Estimated by a model fitted to DFT

With ML-predicted r2SCAN, we obtain for the interstitial W atom, q = +2 in SiC in P63mc (4H) a long-range migration barrier of 2.7 eV.

With surrogate HSE06, we obtain for Sc on Hf's site next to interstitial Cr in HfO2 in Pca21 a binding energy (positive if they attract) (Sc_Hf(-1) + Cr_i(-2) → Sc_Hf–Cr_i(-3)) of -0.05 eV.